These calculated values have been blurred a little, so none is exact.

At the approximate DFT-r2SCAN level, the activation energy of diffusion for Ru migration by the vacancy mechanism in Co (P63/mmc, hcp, on Co's site, paired with a vacancy of Co) is about 2.34 eV.
Here the metastable transition level below conduction band (+1/0) for Hf on La's site next to Zr on La's site in hexagonal La2O3 (P-3m1) is given by approximate DFT-HSE06 as about 0.84 eV.
The approximate DFT-HSE06 number for the binding energy (positive if they attract) (Ge_Si(0) + Ti_Si(-1) → Ge_Si–Ti_Si(-1)) of the complex formed by Si-site Ti and Si-site Ge in 4H-carborundum (P6₃mc, no. 186) is about -0.36 eV.
If you need the transition level below conduction band (-2/-4) for C on Si's site in β-Si3N4 (P63/m) (remark: C_Si(-4) can rearrange into a lower defect; some electrons of C_Si(-4) may be the host's own; C_Si(-4) may not be converged), approximate DFT-HSE06 gives 0.2 eV.
When Fe in place of Al or Ga at the interface of AlAs on GaAs(001) (1.56×10¹⁴ per cm²) is treated with approximate DFT-HSE06, the shift of the band offsets (AlAs less GaAs) is about 0.01 eV.
In the case of Wᵢ diffusion in gallium mononitride (P6₃mc, no. 186, wurtzite, triply positive, unpaired electrons: 1), the migration barrier (within the (0 0 1) plane) from approximate DFT-HSE06 is 1.38 eV.
Approximate r2SCAN (VASP, relaxed) predicts the segregation energy from the bulk for the Se_Si defect with 2 Ge and 2 Si in its coordination shell at site 2 in plane 2 of the Si₀.₅Ge₀.₅/a-Ti₀.₅₀(Si,Ge)0.50 junction (wide sample 7) to be -1.6 eV.
Evaluating the unrelaxed work of separation for SnTa in contact with a-HfO₂ (remark: a learned potential made the glass) with approximate DFT-r2SCAN gives 0.55 J/m².
If you need the segregation energy per defect for a Σ17(410) grain boundary in Cu with C in hole 2 and C for its roomy atom and S for its tight atom, approximate LDA (VASP, on a learned potential's structure, mesh ang: 32) gives -1.5 eV.
The segregation energy (from the interior of Ge) that approximate DFT-HSE06 assigns to Si₀.₅Ge₀.₅ on Ge(001) with a substitutional Zn impurity (Ge or Si site) at the interface (incorporated dose: 1.55x10^14 at/cm2) (remark: the alloy is an ordered stand-in) is 0.04 eV.
The transition level above valence band (+2/+1) obtained with approximate DFT-r2SCAN for the complex formed by O-site N and O-site N in rhombohedral lanthanum aluminium oxide is 1.6 eV.
For an oxygen divacancy in C-type yttrium sesquioxide, the lowest energy found relative to the nearest pair (charge +4, 4.67 Å apart) at the approximate DFT-r2SCAN level of theory is about 0.1 eV.
The value we adopt for the approximate DFT-r2SCAN top of the highest hop in which the guest moves of vacancy-mediated Ta diffusion on the Co sublattice in cobalt disilicide (Fm3̄m, no. 225, fluorite-type) is about 2.42 eV.
The short answer is that the approximate DFT-HSE06 binding energy (positive if they attract) (between neutral defects) for the complex formed by Si-site As and Si-site Al in α-quartz silicon(IV) oxide (P3₂21, no. 154) is about 4.18 eV.
